Learned estimates of DFT results for materials that may not exist:

| Compound | Symmetry | Case | Functional | Remark | Ionization energy [eV] |
|---|---|---|---|---|---|
| FeInO$_3$ | No. 62 | (121) face, from the bulk band edges | ML-r²SCAN+U | - | 6.96 |
| PbBiO(PO4) | C2/m | (111) surface, from the bulk band edges | ML-r2SCAN | - | 5.89 |
| Al$_3$Cu$_2$RbO$_6$ | No. 166 | (0001) face, from the bulk band edges | ML-HSE06 | - | 2.42 |
| HgNaCsSe$_2$ | No. 67 | (100) face, from the bulk band edges | ML-HSE06 | - | 5.25 |
| MoCoF$_6$ | No. 148 | (01$\bar{1}$2) face, from the bulk band edges | ML-HSE06 | - | 7.85 |
| NiTiMg$_2$K$_4$As$_4$ | No. 23 | (001) face, from the bulk band edges | ML-HSE06 | - | 1.82 |
| InBiBa$_2$O$_6$ | No. 225 | (110) face, from the bulk band edges | ML-HSE06 | - | 7.26 |
| In$_2$SiTe$_3$ | No. 14 | (001) face, from the bulk band edges | ML-r²SCAN+rVV10 | - | 4.51 |
| Nb$_2$Sr$_2$O$_7$ | No. 2 | (001) face, from the bulk band edges | ML-r2SCAN | - | 6.73 |
| MgP$_2$O$_4$ | No. 14 | (001) face, from the bulk band edges | ML-r²SCAN+rVV10 | - | 6.66 |
| TiPb$_2$S$_4$ | No. 62 | (010) face, from the bulk band edges | ML-r²SCAN+rVV10 | - | 5.93 |
| CdCa$_2$O$_3$ | No. 164 | (10$\bar{1}$2) face, from the bulk band edges | ML-HSE06 | - | 5.36 |
| FrGdS2 | R-3m | (0001) surface, from the bulk band edges | ML-r²SCAN+rVV10 | - | 2.05 |
| Pr$_3$TlO$_6$ | No. 206 | (111) face, from the bulk band edges | ML-HSE06 | 4f levels left out | 6.26 |
| C$_{20}$H$_{24}$P$_2$O$_{14}$Rb$_2$ | No. 2 | (010) face, from the bulk band edges | ML-r²SCAN+rVV10 | - | 5.87 |
| BaGeO$_2$ | No. 14 | (100) face, from the bulk band edges | ML-HSE06 | - | 5.04 |
| Cu2CoO3 | Pmmn | (100) surface, from the bulk band edges | ML-r²SCAN+U | - | 5.14 |
| SnGa$_4$Sb$_2$Se | No. 121 | (101) face, from the bulk band edges | ML-r²SCAN+rVV10 | - | 4.72 |
| Cr$_2$NaHO$_3$ | No. 71 | (015) face, from the bulk band edges | ML-HSE06 | - | 5.22 |
| In$_2$MnPtO$_6$ | No. 14 | (111) face, from the bulk band edges | ML-r²SCAN+U | - | 5.70 |
| GaBi$_3$S$_6$ | No. 36 | (110) face, from the bulk band edges | ML-r²SCAN+rVV10 | - | 6.12 |
| Ta$_2$MgO$_5$ | No. 63 | (170) face, from the bulk band edges | ML-r2SCAN | - | 3.67 |
| MgCaGeO$_4$ olivine | - | (100) face, from the bulk band edges | ML-r2SCAN | - | 4.61 |
| K3GaBi2 | Ibam | (170) surface, from the bulk band edges | ML-HSE06 | - | 2.83 |